Pb<sub>3</sub>P<sub>2</sub>S<sub>8</sub> in P-3m1, #164, Bi incorporated on the Pb sublattice (Bi<sub>Pb</sub>) by ML-HSE06 hybrid DFT (remark: further charges may be stable) => transition level above valence band (+1/0) 2.2 eV
FeTe<sub>2</sub> in Pnnm, #58, N incorporated on the Te sublattice (N<sub>Te</sub>) by ML-r2SCAN with HSE06 band edges (remark: further charges may be stable) => transition level above valence band (+1/0) 0.4 eV
AlK<sub>3</sub>Te<sub>3</sub> in P2<sub>1</sub>/c, #14, Te-on-K antisite (Te<sub>K</sub>) by ML-DD-RSH-CAM (remark: further charges may be stable) => transition level above valence band (+1/0) 1.3 eV
SnIn<sub>2</sub>MgAs<sub>4</sub> in I-42m, #121, Sb incorporated on the Sn sublattice (Sb<sub>Sn</sub>) by ML-r2SCAN+rVV10 with HSE06 band edges (remark: further charges may be stable) => transition level above valence band (+1/0) 0.9 eV
hexagonal Hf<sub>4</sub>O<sub>26</sub>Sr<sub>3</sub>Ta<sub>6</sub> in P-62m, No. 189, substitutional Tc on the Hf site by ML-r2SCAN with HSE06 band edges (remark: further charges may be stable) => transition level above valence band (+1/0) 2.3 eV
TiSr<sub>6</sub>O<sub>8</sub> in Fm-3m, #225, Li at an interstitial site (Li<sub>i</sub>) by ML-DD-RSH-CAM (remark: further charges may be stable) => transition level above valence band (+1/0) 5.2 eV
Pd<sub>2</sub>Nd<sub>2</sub>O<sub>5</sub> in P4<sub>2</sub>/m, #84, F incorporated on the O sublattice (F<sub>O</sub>) by ML-r2SCAN with HSE06 band edges (remark: further charges may be stable; 4f levels left out) => transition level above valence band (+1/0) 2.1 eV
VTiAgO<sub>5</sub> in Cc, #9, vanadium-on-O antisite by ML-r2SCAN with HSE06 band edges (remark: further charges may be stable) => transition level above valence band (+1/0) 2.3 eV
HfSiO4 in I41/amd, F on O's site by ML-HSE06 hybrid DFT (remark: further charges may be stable) => transition level above valence band (+1/0) 5.8 eV
Ca<sub>7</sub>SiN<sub>6</sub> in Pbcn, #60, N self-interstitial (N<sub>i</sub>) by ML-HSE06 hybrid DFT (remark: further charges may be stable) => transition level above valence band (+1/0) 1.1 eV
AlGa<sub>3</sub>O<sub>6</sub> in R-3, #148, Si incorporated on the Ga sublattice (Si<sub>Ga</sub>) by ML-r2SCAN with HSE06 band edges (remark: further charges may be stable) => transition level above valence band (+1/0) 5.3 eV
InMg<sub>2</sub>AgTe<sub>4</sub> in I-42m, #121, Sr incorporated on the Ag sublattice (Sr<sub>Ag</sub>) by ML-r2SCAN+rVV10 with HSE06 band edges (remark: further charges may be stable) => transition level above valence band (+1/0) 2.0 eV
Ta2Mg4O9 in P21, Ta on Mg's site by ML-r2SCAN with HSE06 band edges (remark: further charges may be stable) => transition level above valence band (+1/0) 4.9 eV
RhSnS in P21/c, interstitial H by ML-HSE06 hybrid DFT (remark: further charges may be stable) => transition level above valence band (+1/0) 0.4 eV
TiY<sub>2</sub>O<sub>5</sub> in Pnma, #62, Ti-on-Y antisite (Ti<sub>Y</sub>) by ML-DD-RSH-CAM (remark: further charges may be stable) => transition level above valence band (+1/0) 4.1 eV
HgSrTe<sub>2</sub> in I4/mcm, #140, Te-on-Sr antisite (Te<sub>Sr</sub>) by ML-HSE06 hybrid DFT (remark: further charges may be stable) => transition level above valence band (+1/0) 0.4 eV
WO3 in P-1, interstitial H by ML-HSE06 hybrid DFT (remark: further charges may be stable) => transition level above valence band (+1/0) 3.0 eV
KErO2 in R-3m, Co on Er's site by ML-HSE06 hybrid DFT (remark: further charges may be stable; 4f levels left out) => transition level above valence band (+1/0) 0.8 eV
SrTeSe<sub>2</sub> in Pm, #6, Br incorporated on the Se sublattice (Br<sub>Se</sub>) by ML-DD-RSH-CAM (remark: further charges may be stable) => transition level above valence band (+1/0) 1.0 eV
wurtz-stannite CdAg<sub>2</sub>SiS<sub>4</sub>, missing Si atom (v<sub>Si</sub>) by ML-HSE06 hybrid DFT (remark: further charges may be stable) => transition level above valence band (+1/0) 0.8 eV
ScBiO<sub>4</sub> in Cmmm, #65, O self-interstitial (O<sub>i</sub>) by ML-HSE06 hybrid DFT (remark: further charges may be stable) => transition level above valence band (+1/0) 0.9 eV
SrB<sub>2</sub>S<sub>4</sub> in Cccm, #66, Ba incorporated on the S sublattice (Ba<sub>S</sub>) by ML-r2SCAN+rVV10 with HSE06 band edges (remark: further charges may be stable) => transition level above valence band (+1/0) 2.5 eV
SnBe<sub>2</sub>SiAs<sub>4</sub> in I-4, #82, N incorporated on the Sn sublattice (N<sub>Sn</sub>) by ML-HSE06 hybrid DFT (remark: further charges may be stable) => transition level above valence band (+1/0) 0.3 eV
Ba<sub>2</sub>P<sub>2</sub>S<sub>6</sub> in P2<sub>1</sub>/c, #14, Br incorporated on the S sublattice (Br<sub>S</sub>) by ML-r2SCAN+rVV10 with HSE06 band edges (remark: further charges may be stable) => transition level above valence band (+1/0) 2.1 eV